Predictions of a model fitted to DFT for real and hypothetical materials (not first-principles results)

Crystal  Symmetry  Theory  Reflectance (λ = 550 nm) [%]
Ba₇LaPd₄Pt₄  I4̄m2  ML-DFT (r2SCAN)  39.7
Y2Pt4Ge3P  P4mm  ML-DFT (r2SCAN)  43.7
Sb₃Te₃As₄  Cm  ML-r2SCAN+rVV10  71.1
CaLaCuTa3  Fmmm  ML-DFT (r2SCAN)  54.2
Ca8Mg2Pt  C2/m  ML-DFT (r2SCAN)  65.9
Ti₃Fe₂  P4/mmm  ML-DFT (r2SCAN)  57.8
MgZn₆V₂  Immm  ML-DFT (r2SCAN)  57.5
CaAcCu₄  Imm2  ML-DFT (r2SCAN)  55.7